* CoMnPd2 in Fm-3m: ML-r2SCAN reflectivity at the dip wavelength 51 %